Surrogate-model predictions

crystal	method	remark	work of separation W_sep [J/m2]
Pb (001) bonded to olivine-structured BeAl2O4 (100)	estimated r2SCAN+rVV10	this method failed a lab check: a work of adhesion's change between two substrates	0.9